A fitted model's guesses for materials that may not exist (not calculations):

We ran ML-r²SCAN on monoclinic ZnGa2Se2S2 (C2) and found that its electron m* (∥ c) is 0.223 mₑ.

We ran ML-r2SCAN+U on rhombohedral Co2MgNiO6 (R-3) and found that its electron m* (∥ c) is 6.4 mₑ.

We ran ML-r²SCAN on KBe4SbO7 (P63mc) and found that its electron m* (∥ c) is 0.57 mₑ.

We ran ML-r²SCAN on monoclinic Sn2WO5 (P2_1/c) and found that its electron m* (∥ c) is 2.10 mₑ.